| compound | symmetry | functional | remark | result |
|---|---|---|---|---|
| monoclinic CaAs₂O₄ | C2/m | ML-r2SCAN+rVV10 | - | average electron effective mass 0.93 m₀ |
| amorphous Mo91Sr9 oxide | - | ML-r2SCAN+rVV10 | a learned potential made the glass | density 4.63 g cm⁻³ |
| monoclinic Cu₃In₂GaS₆ | C2 | ML-DFT (r2SCAN) | - | isotopically pure average lattice thermal conductivity at 300 K (r2SCAN, BTE) 6.8 W m⁻¹ K⁻¹ |
| CaSnₓTi₁₋ₓO₃ (x = 0.5)/Ba₀.₅Ca₀.₅Sn₀.₂₅Ge₀.₇₅O₃, pseudomorphic on SrTiO₃(001) | - | an ML model of a dielectric-dependent hybrid with spin–orbit coupling | this method failed a lab check | conduction band offset of Ba₀.₅Ca₀.₅Sn₀.₂₅Ge₀.₇₅O₃ with respect to CaSn₀.₅Ti₀.₅O₃ -2.45 eV |
| amorphous Ge16S76Te8 | - | ML-r2SCAN+D3 | a learned potential made the glass | formation energy E_f -0.07 eV atom⁻¹ |
| trigonal CaLa₄Hf₄O₁₅ | P-3c1 | ML-DFT (PBEsol) | without LO-TO splitting | highest-frequency Γ mode without LO–TO splitting 723 1/cm |
| rhombohedral ScMnB₆ | R3m | ML-revTPSS | - | formation enthalpy -0.48 eV atom⁻¹ |
| 43.9In₂O₃-36GeO₂-12.9SiO₂-7.2HfO₂ glass (mol%) | - | ML-r2SCAN+rVV10 | a learned potential made the glass | Young's modulus (Y) 97 GPa |